# Estimates from a network trained on simulations for known or invented materials

crystal  space group  method  result
Al₂In₄Te₄Se₅  C2/m  ML-r²SCAN+rVV10  effective mass (holes) 1.11 mₑ
Fr₄HgSb₂  R3̄m  ML-r²SCAN+rVV10  estimated energy gap 0.77 eV
NbAsS5  P1  ML-G0W0 with spin-orbit coupling  estimated energy gap 1.99 eV
Sr₂V₂O₇  Pnma  ML-r2SCAN  effective mass of electrons 8.2 mₑ